Output of a DFT surrogate for possibly hypothetical materials (not calculations)

1. interface of Ba$_x$Sr$_{1-x}$HfO$_3$ (x = 0.5) with LaLuO$_3$ on PrScO$_3$(001): an ML model of a dielectric-dependent hybrid+SOC (remark: this method failed a lab check) ΔE$_c$ (second layer relative to the first layer) 1.45 eV
2. BaO$_2$ (001) (I4/mmm)/Na$_5$NpO$_6$ (010) (C2/m) interface: ML-r2SCAN+rVV10 with HSE06 band edges ΔE$_v$ (film relative to the substrate) 0.33 eV